Q: What does ML-r²SCAN+rVV10 give for Cmcm FeAl6(001) on Pnnm RuSb2(010) (remark: this method failed a lab check)?
A: The work of separation is 1.9 J/m².

Q: What does ML-r²SCAN+rVV10 give for P63/mmc Er(10-10) on Fm-3m MgO(100) (remark: this method failed a lab check)?
A: The work of separation is 0.9 J/m².